tetragonal CoNi2Si [P4/mmm, No. 123] | ML-r2SCAN | log moment slope with log volume 1.77
triclinic Mg5Ni2Pd2Ru [P1, No. 1] | ML-r2SCAN | log moment slope with log volume 4.67
triclinic CrNi7O16 [P1, No. 1] | ML-r²SCAN+U | log moment slope with log volume 0.49
tetragonal CrFe3Si2 [P4/mmm, No. 123] | ML-r2SCAN | log moment slope with log volume 3.76